Estimates, from a fitted model

For each compound: ML-estimated atomic volume [Å³]; ML-estimated thermal conductivity [W/(m K)]; ML-estimated formation enthalpy [eV/atom]; ML-estimated Debye temperature [kelvins]; ML-estimated melting temperature [K]
AgRb<sub>2</sub>RhF<sub>6</sub> (space group Fm-3m, cubic) is 16.29, 0.93, -2.2, 250, 1087
Ho<sub>3</sub>Hf<sub>7</sub>Fe is 23.5, 4.17, -0.14, 190, 1618
KZn₄As₃ is 22.0, 1.66, -0.37, 230, 1192
Ta3PbSe6 is 23.1, 2.12, -0.9, 180, 1648
Al<sub>2</sub>Fe<sub>4</sub>O<sub>9</sub> is 10.06, 9.5, -2.3, 670, 1846
Tm<sub>2</sub>Te<sub>3</sub>H<sub>4</sub>O<sub>12</sub> is 11.98, 1.32, -1.8, 320, 1021
LiIrP<sub>2</sub> is 14.82, 8.9, -0.75, 330, 1454
GdP<sub>0.8</sub>As<sub>0.2</sub>H<sub>9</sub>C<sub>6</sub>I<sub>3</sub> is 16.19, 1.77, -0.26, 180, 592